Estimated by a model fitted to DFT

ML-predicted r2SCAN+rVV10 run on hexagonal Tc(0001)/CsCl-type LiTl(111) stack finished: ideal work of separation = 2.42 J/m²
ML-predicted r2SCAN+rVV10 run on Pnma MoGe2(100) on Pmmn Cu3Al(021) finished: ideal work of separation = 2.84 J/m²
ML-predicted r2SCAN+rVV10 run on tetragonal W₂B(101)/CdSb-type ZnAs(010) stack (remark: this method failed a lab check: work of separation) finished: ideal work of separation = 2.93 J/m²
ML-predicted r2SCAN+rVV10 run on hexagonal Cr₂AlC(0001)/hexagonal MnTe(0001) stack (remark: this method failed a lab check: work of separation) finished: ideal work of separation = 2.09 J/m²
ML-predicted r2SCAN+rVV10 run on tetragonal WB(001)/trigonal CaMg₂As₂(0001) stack (remark: this method failed a lab check: work of separation) finished: ideal work of separation = 1.26 J/m²
ML-predicted r2SCAN+rVV10 run on orthorhombic VB(111)/fcc Al(111) stack finished: ideal work of separation = 3.21 J/m²
ML-predicted r2SCAN+rVV10 run on trigonal InSiTe₃(0001)/SiO₂(110) (I4̄2d) stack finished: ideal work of separation = 0.56 J/m²
ML-predicted r2SCAN+rVV10 run on CrB-type TaB(111)/fcc Cu(100) stack finished: ideal work of separation = 3.7 J/m²